{"compound": "β-In2S3(001) covered by fcc Pb(100)", "method": "ML-r²SCAN+rVV10 with HSE06 band edges", "remark": "this method failed a lab check", "Schottky barrier height for electrons [eV]": 0.0}
{"compound": "cubic CdSe(111)A covered by C49 ZrSi2(001), coincidence cell 3", "method": "ML-r²SCAN+rVV10 with HSE06 band edges", "remark": "this method failed a lab check", "Schottky barrier height for electrons [eV]": 0.1}
{"compound": "orthorhombic CoAsS(010) covered by fcc Al(111)", "method": "ML-r²SCAN+rVV10 with HSE06 band edges", "remark": "this method failed a lab check", "Schottky barrier height for electrons [eV]": 0.8}
{"compound": "tetragonal LaCuOS(102) covered by L12 ThRh3(100)", "method": "ML-r²SCAN+rVV10 with HSE06 band edges", "remark": "this method failed a lab check", "Schottky barrier height for electrons [eV]": 1.7}
{"compound": "cubic Hg3S2Cl2(100) covered by cubic ScPt(110)", "method": "ML-r²SCAN+rVV10 with HSE06 band edges", "remark": "this method failed a lab check", "Schottky barrier height for electrons [eV]": 0.4}
{"compound": "rock-salt MgO(100) covered by bcc W(110)", "method": "ML-r²SCAN+rVV10 with HSE06 band edges", "remark": "this method failed a lab check", "Schottky barrier height for electrons [eV]": 3.2}
{"compound": "P63/mmc Sm(0001) on Pm-3m BaZrO3(100)", "method": "ML-r²SCAN+rVV10 with HSE06 band edges", "remark": "this method failed a lab check; 4f levels left out", "Schottky barrier height for electrons [eV]": 0.4}
{"compound": "Pbcn W2C(010) on R-3m MgCN2(11-20)", "method": "ML-r²SCAN+rVV10 with HSE06 band edges", "remark": "this method failed a lab check", "Schottky barrier height for electrons [eV]": 2.2}
{"compound": "half-Heusler YPtSb(110) covered by α-Ga(100)", "method": "ML-r²SCAN+rVV10 with HSE06 band edges", "remark": "this method failed a lab check", "Schottky barrier height for electrons [eV]": 0.7}
{"compound": "cubic CoCr2O4(100) covered by fcc Al(100)", "method": "ML-r²SCAN+rVV10 with HSE06 band edges", "remark": "this method failed a lab check", "Schottky barrier height for electrons [eV]": 1.6}
{"compound": "ferroelectric orthorhombic ZrO2(100) covered by fcc Rh(100)", "method": "ML-r²SCAN+rVV10 with HSE06 band edges", "remark": "this method failed a lab check", "Schottky barrier height for electrons [eV]": 1.9}
{"compound": "Fm-3m Co(100) on F-43m InSb(110)", "method": "ML-r²SCAN+rVV10 with HSE06 band edges", "remark": "this method failed a lab check", "Schottky barrier height for electrons [eV]": -0.2}
{"compound": "antifluorite K2S(111) covered by orthorhombic Ir3Si4(100)", "method": "ML-r²SCAN+rVV10 with HSE06 band edges", "remark": "this method failed a lab check", "Schottky barrier height for electrons [eV]": 0.7}
{"compound": "cubic C(110) covered by tetragonal NbP(001)", "method": "ML-r²SCAN+rVV10 with HSE06 band edges", "remark": "this method failed a lab check", "Schottky barrier height for electrons [eV]": 4.4}
{"compound": "cubic Ar(110) covered by orthorhombic NiSi(001)", "method": "ML-r²SCAN+rVV10 with HSE06 band edges", "remark": "this method failed a lab check", "Schottky barrier height for electrons [eV]": 3.8}
{"compound": "cubic CaTe(100) covered by tetragonal NbP(101)", "method": "ML-r²SCAN+rVV10 with HSE06 band edges", "remark": "this method failed a lab check", "Schottky barrier height for electrons [eV]": 0.8}